Values estimated by a neural network for known or invented materials (not simulated directly)

ML-DFT-r2SCAN run on N4SiSnZn2 (Pmn2_1) finished: highest electromechanical coupling constant K² (thickness mode) = 2.27 %
ML-DFT-r2SCAN run on O3SrZn2 (Cc) finished: highest electromechanical coupling constant K² (thickness mode) = 8.27 %
ML-r2SCAN+U and HSE06 run on BaVSi4O11 (Pna21) finished: highest electromechanical coupling constant K² (thickness mode) = 0.59 %
ML-DFT-r2SCAN run on Ag2AlBSe4 (I-4) finished: highest electromechanical coupling constant K² (thickness mode) = 0.97 %
ML-PBEsol+U run on BiO6RhSr (P312) finished: highest electromechanical coupling constant K² (thickness mode) = 0.28 %
ML-r2SCAN+rVV10 and r2SCAN run on SeSi (C2) finished: highest electromechanical coupling constant K² (thickness mode) = 1.82 %
ML-r2SCAN+U and HSE06 run on AsBa3FeO7 (I4mm) finished: highest electromechanical coupling constant K² (thickness mode) = 8.59 %
ML-DFT-r2SCAN run on LiAlCl4 (P-42c) finished: highest electromechanical coupling constant K² (thickness mode) = 1.00 %
ML-r2SCAN+rVV10 and r2SCAN run on BaCCu2S3Se (P1) finished: highest electromechanical coupling constant K² (thickness mode) = 1.91 %
ML-DFT-r2SCAN run on Zn3InGaO6 (R3m) finished: highest electromechanical coupling constant K² (thickness mode) = 0.43 %
ML-DFT-r2SCAN run on O6PbRbTc (P6_322) finished: highest electromechanical coupling constant K² (thickness mode) = 0.03 %
ML-r2SCAN+rVV10 and r2SCAN run on Bi2O5S (P1) finished: highest electromechanical coupling constant K² (thickness mode) = 38.01 %